Estimates, from a fitted model

# ML-estimated thermal expansion coefficient [10⁻⁶/K]; ML-estimated formation enthalpy [eV/at.]; ML-estimated nanoindentation hardness [GPa]; ML-estimated thermal conductivity [W/(cm K)]
K6Br3N = 32.6 -1.2 0.77 0.009
Dy2Se3 = 12.1 -2.1 2.87 0.015
Ru8Ge = 8.3 -0.04 6.9 0.20
Zn0.95Ga0.05 = 25.1 -0.06 1.95 0.65
K2.7Na0.3BO3 = 24.9 -2.2 2.11 0.012
Na0.98Fe0.4Co0.6O2 = 9.9 -1.7 6.5 0.072
Au2Ba3Ge2 = 17.6 -0.72 1.94 0.013
Co3NdS4 = 13.3 -1.0 4.35 0.021